Estimates for ideal, clean interfaces

Task: estimate the surrogate r2SCAN+rVV10 result for a film of rhodium(001) on strontium molybdate (112) (remark: this method failed a lab check: a work of adhesion's change between two substrates).
Answer: work of separation 1 J/m^2

Q: What does surrogate r2SCAN+rVV10 give for a film of rhenium(0001) on lithium gallate (100) (remark: this method failed a lab check: a work of adhesion's change between two substrates)?
A: The work of separation is 2 J/m^2.

Q: What does surrogate r2SCAN+rVV10 give for P4/mmm FePt(101) on P4/mbm Mo3B2(100)?
A: The work of separation is 4.2 J/m^2.

Task: estimate the surrogate r2SCAN+rVV10 result for a ZrSi2-type hafnium digermanide (010)/tetragonal calcium molybdate (001) stack (remark: this method failed a lab check: work of separation).
Answer: work of separation 1.7 J/m^2

Task: estimate the surrogate r2SCAN+rVV10 result for a cubic TiW(110) [bcc (110)]/hexagonal sodium arsenide (0001) stack (remark: this method failed a lab check: work of separation).
Answer: work of separation 1.1 J/m^2

Q: What does surrogate r2SCAN+rVV10 give for Pm-3m Ti3AlC(110) on I-42d SiO2(100) (remark: this method failed a lab check: work of separation)?
A: The work of separation is 3.3 J/m^2.

Task: estimate the surrogate r2SCAN+rVV10 result for a cubic YNiBi(100)/cubic zinc diselenide (100) stack.
Answer: work of separation 2 J/m^2

Q: What does surrogate r2SCAN+rVV10 give for P3121 GaPO4(10-10) on Cmc21 Si2N2O(100)?
A: The work of separation is 2.1 J/m^2.

Q: What does surrogate r2SCAN+rVV10 give for F-43m BeTe(110) on Pnma CaZrO3(010)?
A: The work of separation is 1.2 J/m^2.

Q: What does surrogate r2SCAN+rVV10 give for a WC-type zirconium monotelluride (11-20)/rhombohedral yttrium iodide (0001) stack (remark: this method failed a lab check: work of separation)?
A: The work of separation is 0.4 J/m^2.

Q: What does surrogate r2SCAN+rVV10 give for a film of scandium(0001) on Sc-ended scandium diboride (11−21) (remark: this method has passed no lab check, and failed one on pairs that react)?
A: The work of separation is 2.4 J/m^2.

Q: What does surrogate r2SCAN+rVV10 give for a tetragonal molybdenum dioxide (001)/monoclinic Ga4GeO8(001) stack (remark: this method failed a lab check: work of separation)?
A: The work of separation is 1.1 J/m^2.

Task: estimate the surrogate r2SCAN+rVV10 result for P6/mmm TaB2(10-11) on P4/mmm CuAu(110).
Answer: work of separation 2.7 J/m^2

Task: estimate the surrogate r2SCAN+rVV10 result for Pm-3m CoGa(110) on Fm-3m Fe3Si(100).
Answer: work of separation 3.8 J/m^2

Q: What does surrogate r2SCAN+rVV10 give for a cubic hafnium nitride (100)/tetragonal InGaSb2(100) [zincblende (110)] stack (remark: this method failed a lab check: work of separation)?
A: The work of separation is 1.2 J/m^2.

Task: estimate the surrogate r2SCAN+rVV10 result for a fcc platinum(111)/hexagonal cobalt(10-10) stack.
Answer: work of separation 4.6 J/m^2

Q: What does surrogate r2SCAN+rVV10 give for P4/nmm BiOBr(001) on P-3m1 AgScSe2(10-12)?
A: The work of separation is 0.4 J/m^2.

Q: What does surrogate r2SCAN+rVV10 give for Pnma NiSi(001) on Pnma NiGe(101)?
A: The work of separation is 3.2 J/m^2.

Q: What does surrogate r2SCAN+rVV10 give for a cubic zirconia(110)/rhombohedral Ba2BiSbO6(10-14) stack?
A: The work of separation is 2.1 J/m^2.

Q: What does surrogate r2SCAN+rVV10 give for a hexagonal tantalum diboride (0001)/cubic argon(111) stack (remark: this method failed a lab check: work of separation)?
A: The work of separation is 0.3 J/m^2.

Q: What does surrogate r2SCAN+rVV10 give for a hexagonal magnesium diboride (10-11)/hexagonal PtSn(10-11) stack?
A: The work of separation is 2.4 J/m^2.

Task: estimate the surrogate r2SCAN+rVV10 result for a cubic FeNi3(110)/orthorhombic platinum digermanide (010) stack.
Answer: work of separation 3.1 J/m^2

Q: What does surrogate r2SCAN+rVV10 give for a tetragonal Zr2Ni(110)/cubic lead selenide (111) stack (remark: this method failed a lab check: work of separation)?
A: The work of separation is 2.6 J/m^2.

Task: estimate the surrogate r2SCAN+rVV10 result for Fm-3m LaH2(110) on P21/c Ca3WO6(001) (remark: this method failed a lab check: work of separation).
Answer: work of separation 1.2 J/m^2

Q: What does surrogate r2SCAN+rVV10 give for Fm-3m Co2MnSn(100) on Fm-3m Co2FeAl(110)?
A: The work of separation is 4.4 J/m^2.

Task: estimate the surrogate r2SCAN+rVV10 result for a tetragonal NbPd3(001)/triclinic CaGe2O5(010) stack (remark: this method failed a lab check: work of separation).
Answer: work of separation 2.3 J/m^2

Q: What does surrogate r2SCAN+rVV10 give for Pm-3n Mo3Ge(100) on P-62m Pt2Ge(10-11)?
A: The work of separation is 4 J/m^2.

Task: estimate the surrogate r2SCAN+rVV10 result for an orthorhombic iridium monosilicide (101)/tetragonal copper indium sulfide (103) stack (remark: this method failed a lab check: work of separation).
Answer: work of separation 1.8 J/m^2

Q: What does surrogate r2SCAN+rVV10 give for an orthorhombic Pd3S(001)/β-PbF2(110) stack (remark: this method failed a lab check: work of separation)?
A: The work of separation is 1 J/m^2.

Task: estimate the surrogate r2SCAN+rVV10 result for an α2-Ti3Al(0001)/tetragonal actinium oxychloride (001) stack (remark: this method failed a lab check: work of separation).
Answer: work of separation 0.8 J/m^2

Q: What does surrogate r2SCAN+rVV10 give for a film of indium(101) on molybdenum disilicide (001) (remark: this method has passed no lab check, and failed one on pairs that react)?
A: The work of separation is 1.7 J/m^2.

Task: estimate the surrogate r2SCAN+rVV10 result for a tetragonal CdZnTe2(001) [zincblende (100)]/cubic iron monosilicide (100) stack.
Answer: work of separation 1.6 J/m^2